Surrogate-model predictions

ML-predicted r²SCAN+rVV10 run on Fd-3m HfW2 (100)/Pm-3n Mo3Ge (100) finished: ideal work of separation (W_sep) = 5.33 J m⁻²
ML-predicted r²SCAN+rVV10 run on P2_1/m Ir4Si5 (001)/Fm-3m Ca (110) finished: ideal work of separation (W_sep) = 2.39 J m⁻²
ML-predicted r²SCAN+rVV10 run on I-4 Ni3P (110)/Imm2 Cu2SnTe3 (010) finished: ideal work of separation (W_sep) = 1.28 J m⁻²
ML-predicted r²SCAN+rVV10 run on I4_1/amd Sn (100)/Pm-3m SmRh (111) finished: ideal work of separation (W_sep) = 2.51 J m⁻²
ML-predicted r²SCAN+rVV10 run on Cmcm ScSi (111)/I4_1md NbP (001) finished: ideal work of separation (W_sep) = 3.47 J m⁻²
ML-predicted r²SCAN+rVV10 run on Pm-3m CsAu (110)/Cmc2_1 Ag2GeS3 (010) finished: ideal work of separation (W_sep) = 0.68 J m⁻²
ML-predicted r²SCAN+rVV10 run on P6_3/mmc Os (10-10)/R-3m Bi2Te2Se (0001) (remark: this method failed a lab check: work of separation) finished: ideal work of separation (W_sep) = 1.4 J m⁻²
ML-predicted r²SCAN+rVV10 run on R-3m CdCl2 (0001)/F-43m GaN (111)B finished: ideal work of separation (W_sep) = 0.33 J m⁻²